# Machine-learning estimates

With ML-r2SCAN+rVV10, we obtain for the monoclinic RbLiPbSe2(20-1) surface [No. 12] an ionization energy of 3.74 eV.

With ML-r²SCAN, we obtain for the cubic Ni2CdIn(110) surface [No. 225] a work function Φ of 4.50 eV.

Calculations on cubic Rb4CaMn3F12 [No. 229] with ML-r2SCAN+U yield a ΔH_f of -3.24 eV per atom.

Calculations on silicon lanthanum hafnium oxide glass (La/(Si+La+Hf) = 0.33, Hf/(Si+La+Hf) = 0.21) with ML-r2SCAN+rVV10 (remark: a learned potential made the glass) yield an energy of formation of -3.43 eV per atom.